Calculated results with some random noise added

compound, space group, case, functional, binding energy for all-neutral constituents [eV]
wurtzite GaN, P63mc, P_N substitution next to a V_N vacancy, approximate HSE06, 0.53